Approximate values from a learned model for possibly hypothetical materials (not simulated directly).

According to ML-r²SCAN+rVV10, the Pa-3 SrN₂O₆ (100)/Fddd TiGe₂ (010) interface, fit 4 (remark: this method failed a lab check) has an interface separation energy of 1.0 J/m².

According to ML-r²SCAN+rVV10, the P-62m TaN (10-10)/P4₂/mnm MgF₂ (101) interface (remark: this method failed a lab check) has an interface separation energy of 1.7 J/m².

At the ML-r²SCAN+rVV10 level, the Fm-3m NaCl (100)/P4/mmm K₂PtCl₄ (001) interface (remark: this method failed a lab check) shows an interface separation energy of 0.2 J/m².

According to ML-r²SCAN+rVV10, the P-3m1 Rb₂PtC₂ (10-10)/F-43m CdTe (110) interface (remark: this method failed a lab check) has an interface separation energy of 0.3 J/m².

According to ML-r²SCAN+rVV10, the I4/mcm Mo₅Si₃ (101)/Pnma Ca₂Si (001) interface (remark: this method failed a lab check) has an interface separation energy of 2.3 J/m².

At the ML-r²SCAN+rVV10 level, the I4₁/amd In₂S₃ (001)/P2/c ScNbO₄ (11-1) interface (remark: this method failed a lab check) shows an interface separation energy of 0.7 J/m².

At the ML-r²SCAN+rVV10 level, the P6₃/mcm Hf₅Ge₃ (0001)/I-42d CuAlSe₂ (110) interface (remark: this method failed a lab check) shows an interface separation energy of 2.2 J/m².

According to ML-r²SCAN+rVV10, the I4/mmm In (110)/I4/mmm Pa (110) interface (remark: this method failed a lab check) has an interface separation energy of 2.1 J/m².

At the ML-r²SCAN+rVV10 level, the P4/mmm TiAl (101)/Fm-3m SrO (100) interface (remark: this method failed a lab check) shows an interface separation energy of 1.0 J/m².

According to ML-r²SCAN+rVV10, the Fm-3m Cu (100)/P2₁/c SrNb₂O₆ (010) interface (remark: this method failed a lab check) has an interface separation energy of 1.0 J/m².

At the ML-r²SCAN+rVV10 level, the P6₃/mmc LaSeF (10-10)/Pnma YF₃ (010) interface (remark: this method failed a lab check) shows an interface separation energy of 0.6 J/m².

At the ML-r²SCAN+rVV10 level, Pm-3m TlCl(100) on Pbcn CaNb2O6(010) (remark: this method failed a lab check) shows an interface separation energy of 0.3 J/m².

According to ML-r²SCAN+rVV10, the Fm-3m Pd (110)/P6₃mc GaN (11-20) interface (remark: this method failed a lab check) has an interface separation energy of 2.3 J/m².

At the ML-r²SCAN+rVV10 level, the P6₃mc CdBr₂ (0001) [4H polytype]/Im-3m Fe (100) interface (remark: this method failed a lab check) shows an interface separation energy of 0.6 J/m².

At the ML-r²SCAN+rVV10 level, the P-4m2 InGaP₂ (001) [zincblende (100)]/P6₃/mmc V₂AlC (0001) interface (remark: this method failed a lab check) shows an interface separation energy of 3.4 J/m².

According to ML-r²SCAN+rVV10, the Pnma SrHfO₃ (001)/F-43m ZnS (110) interface (remark: this method failed a lab check) has an interface separation energy of 1.4 J/m².

According to ML-r²SCAN+rVV10, the P4₁32 Ta₃Al₂C (100)/P6₃mc CdBr₂ (0001) [4H polytype] interface (remark: this method failed a lab check) has an interface separation energy of 0.6 J/m².

According to ML-r²SCAN+rVV10, the P6₃/mmc Nd (0001)/F-43m AlSb (100) interface, fit 2 (remark: this method failed a lab check) has an interface separation energy of 2.3 J/m².

According to ML-r²SCAN+rVV10, the Ia-3 Dy₂O₃ (110)/P6₃/mcm Zr₅Ge₃ (10-10) interface (remark: this method failed a lab check) has an interface separation energy of 2.3 J/m².

At the ML-r²SCAN+rVV10 level, the Fm-3m TaC (100)/Pnma Sb₂S₃ (100) interface (remark: this method failed a lab check) shows an interface separation energy of 0.7 J/m².

According to ML-r²SCAN+rVV10, the I4/mmm La₂O₂Te (101)/P6₂22 CrSi₂ (10-10) interface (remark: this method failed a lab check) has an interface separation energy of 1.5 J/m².

According to ML-r²SCAN+rVV10, R-3m NaN3(11-20) on P42/nmc ZrO2(001), fit 2 (remark: this method failed a lab check) has an interface separation energy of 0.7 J/m².

According to ML-r²SCAN+rVV10, the I4/mmm Gd₂BiO₂ (001)/R-3m NaErS₂ (10-14) interface (remark: this method failed a lab check) has an interface separation energy of 1.1 J/m².

At the ML-r²SCAN+rVV10 level, the Pnma Ca₂Ge (100)/P4₁2₁2 TeO₂ (100) interface (remark: this method failed a lab check) shows an interface separation energy of 3.1 J/m².